Estimates, from a fitted model

For each compound: ML-estimated Poissons ratio; ML-estimated volume per atom [Å³/atom]
Ta4CrC4N, 0.25 10.7
Fe0.0009SiB0.0181C1.017, 0.17 10.4
CdCo2, 0.34 13.9
F2, 0.27 15.2
YHf4ZrP4, 0.24 18.5
AlFe1.4Nb0.6B2, 0.20 9.9